Approximate values from a learned model for known or invented materials (not simulated directly)

- Fm3̄m KF (100)/I4/mmm Ba₃In₂O₆ (001) stack: ML-r2SCAN+rVV10 with HSE06 band edges valence-band edge of KF above that of Ba₃In₂O₆ -3.50 eV